Source of all values: a machine-learned model estimating the named method's output, not calculations or measurements. Some random noise has been added.

Using ML-HSE06 hybrid DFT, we find that the pair binding energy for neutral defects (> 0 is attractive) for Br on Sb's site next to Ru on Ga's site in zinc-blende GaSb (F-43m) is 0.64 eV.
Note on a substitutional aluminum atom at the SiGe(001) face beneath a layer of a-HfO1.22N0.52 (remark: an idealized interface; a learned potential made the glass): interface segregation energy with ML-r2SCAN meta-GGA is -0.9 eV.
Modelling tellurium occupying one Si site at the a-SiO2/Si(001) interface (remark: an idealized interface; a learned potential made the glass) with ML-r2SCAN meta-GGA, one finds that the interface segregation energy (lowest-energy interface site minus semiconductor bulk site) is -0.6 eV.
According to ML-HSE06 hybrid DFT, the total neutral-cluster binding energy for a single B3ZnV defect in silicon-I equals about 3.5 eV.
This section concerns an interface between Nb5Si3 (relaxed from COD 1528784) and Ge(001) containing the Si_Ge substitutional defect (remark: an idealized interface), whose bulk-to-interface transfer energy (dopant energy at the best interface site minus that in the semiconductor) in ML-r2SCAN meta-GGA is -0.1 eV.
Evaluating the pair binding energy (neutral defects, energy cost of separating the pair) for the Cr_i–Hf_i center in zincblende Si0.5Ge0.5 (F-43m, an ordered alloy) with ML-HSE06 hybrid DFT gives 1.12 eV.
For Sb (arsenic type) on Ge(001) with nitrogen at a site normally held by Ge at the interface (remark: an idealized interface), the ML-r2SCAN meta-GGA interfacial segregation energy (energy at the preferred interface site, taking the semiconductor interior as zero) is -1.4 eV.
For Li(Ti)–Ru(i) in tetragonal strontium titanium oxide (I4/mcm, No. 140), we find the ML-HSE06 hybrid DFT association energy for neutral defects (positive = bound) to be 5.4 eV.
In the ML-HSE06 hybrid DFT description of substitutional Nb neighboring an Ag interstitial defect in C (Fd-3m), the pair binding energy for neutral pair from neutral constituents (energy released on pairing) is about 1.5 eV.
